ML estimates for known or invented materials (not calculations)

ML-r2SCAN meta-GGA predicts that Ni3Sb8Pd3 (space group Cmm2) has an Im(ε) at 633 nm of 29.4.
ML-r2SCAN meta-GGA gives tetragonal Ba4MgAu (space group No. 123) an Im(ε) at 633 nm of 8.0.
ML-r²SCAN+rVV10 predicts that monoclinic CaAl3Sb2 (space group No. 15) has an Im(ε) at 633 nm of 24.7.
ML-r2SCAN meta-GGA gives orthorhombic V3Zn3Sb9Rh (space group No. 65) an Im(ε) at 633 nm of 27.4.
ML-r2SCAN meta-GGA gives La4Co5Si3 (space group P63mc) an Im(ε) at 633 nm of 23.9.
ML-r2SCAN meta-GGA gives orthorhombic Ba4Zn3Si (space group No. 65) an Im(ε) at 633 nm of 11.6.
ML-r2SCAN meta-GGA gives rhombohedral Zn2Al3 (space group No. 166) an Im(ε) at 633 nm of 25.3.
ML-r2SCAN meta-GGA gives tetragonal Mg2Ir3PtSn4 (space group No. 115) an Im(ε) at 633 nm of 18.7.
ML-r2SCAN meta-GGA predicts that tetragonal Al4Co5Ni6Ge5 (space group No. 139) has an Im(ε) at 633 nm of 14.8.
ML-r2SCAN meta-GGA predicts that tetragonal PtInSn (space group No. 127) has an Im(ε) at 633 nm of 15.7.
ML-r2SCAN meta-GGA predicts that orthorhombic BaNiIr4Ru9 (space group No. 59) has an Im(ε) at 633 nm of 39.5.
ML-r2SCAN meta-GGA predicts that orthorhombic Zr2TiCu (space group No. 21) has an Im(ε) at 633 nm of 22.2.